Estimated by a model fitted to DFT

hexagonal PtSn(10-10) on a tetragonal CoSn2(101) substrate by ML-estimated r2SCAN+rVV10 => work of separation 1.5 J/m²
rhombohedral Ti2O3(01-12) on a tetragonal In(110) substrate by ML-estimated r2SCAN+rVV10 => work of separation 0.8 J/m²
I4/mcm Nb5Si3(100) on I-42d SiO2(110) by ML-estimated r2SCAN+rVV10 (remark: this method failed a lab check: work of separation) => work of separation 2.2 J/m²
cubic Cu2O(111) on a hexagonal Sc2O2S(0001) substrate by ML-estimated r2SCAN+rVV10 => work of separation 1.2 J/m²
Fm-3m Pb(100) on Pnnm CrB4(101) by ML-estimated r2SCAN+rVV10 => work of separation 1.5 J/m²
tetragonal In(101) on a cubic NbRh3(110) substrate by ML-estimated r2SCAN+rVV10 => work of separation 3.9 J/m²
rhombohedral RbYS2(11-20) on a tetragonal Li2CN2(101) substrate by ML-estimated r2SCAN+rVV10 => work of separation 0.5 J/m²
tetragonal NbRu(101) on a rhombohedral Bi4Te3(10-14) substrate by ML-estimated r2SCAN+rVV10 (remark: this method failed a lab check: work of separation) => work of separation 2.5 J/m²
I4/mmm Hf3Te2(001) on Fm-3m Ar(111) by ML-estimated r2SCAN+rVV10 (remark: this method failed a lab check: work of separation) => work of separation 0.2 J/m²
cubic Ca2Nb2O7(110) on an orthorhombic CaTiO3(100) substrate by ML-estimated r2SCAN+rVV10 => work of separation 0.9 J/m²
P63/mmc Hf2S(0001) on F-43m ZnSe(100) by ML-estimated r2SCAN+rVV10 (remark: this method failed a lab check: work of separation) => work of separation 2.4 J/m²
R-3m Ti5Al2C3(0001) on P-3m1 La2O3(0001) by ML-estimated r2SCAN+rVV10 (remark: this method failed a lab check: work of separation) => work of separation 2.2 J/m²
Cmcm BaPd(010) on I4/mmm Rb2CaH4(001) by ML-estimated r2SCAN+rVV10 (remark: this method failed a lab check: work of separation) => work of separation 0.6 J/m²
Bi(0001)–BaO-terminated BaZrO3(001) (cubic perovskite structure) interface by ML-estimated r2SCAN+rVV10 (remark: this method failed a lab check: a work of adhesion's change between two substrates) => work of separation 0.4 J/m²
hexagonal Er(0001) on a rhombohedral Al2O3(01-12) substrate by ML-estimated r2SCAN+rVV10 (remark: this method failed a lab check: work of separation) => work of separation 2.1 J/m²
Pt(001)–TiSi-terminated Ti5Si3(0001) (Mn5Si3 structure) interface by ML-estimated r2SCAN+rVV10 (remark: this method has passed no lab check, and failed one on pairs that react) => work of separation 5 J/m²
cubic TiTc(100) on a tetragonal MgTa2O6(100) substrate by ML-estimated r2SCAN+rVV10 (remark: this method failed a lab check: work of separation) => work of separation 1.9 J/m²
orthorhombic RuB2(001) on an orthorhombic BaCl2(100) substrate by ML-estimated r2SCAN+rVV10 (remark: this method failed a lab check: work of separation) => work of separation 0.9 J/m²
monoclinic Cu6Sn5(001) on a tetragonal HfSiS(001) substrate by ML-estimated r2SCAN+rVV10 => work of separation 0.7 J/m²
Fd-3m LaRh2(111) on I-42m Cu2ZnGeS4(103) by ML-estimated r2SCAN+rVV10 (remark: this method failed a lab check: work of separation) => work of separation 2.3 J/m²
cubic TaN(100) on a tetragonal Cu2ZnSiTe4(001) substrate by ML-estimated r2SCAN+rVV10 (remark: this method failed a lab check: work of separation) => work of separation 1.1 J/m²
hexagonal NiSb(10-11) on a tetragonal Cr5B3(001) substrate by ML-estimated r2SCAN+rVV10 => work of separation 3.8 J/m²
Pmn21 TaIrTe4(001) on Pmn21 Ag3PS4(010) by ML-estimated r2SCAN+rVV10 (remark: this method failed a lab check: work of separation) => work of separation 0.4 J/m²
Fddd TiGe2(010) on R-3m Bi2Te2S(0001) by ML-estimated r2SCAN+rVV10 (remark: this method failed a lab check: work of separation) => work of separation 0.5 J/m²